ML-HSE06 with spin–orbit coupling predicts that zinc oxide/InₓAl₁₋ₓN (x = 0.0625), (101̄0) orientation, at the in-plane lattice constant of GaN (remark: this method failed a lab check) has an electron barrier from the first layer into the second of 1.22 eV.

ML-r²SCAN+rVV10 with HSE06 band edges gives monolayer ZrS2 on As(0001) (remark: this method failed a lab check) an electron barrier of 0.26 eV.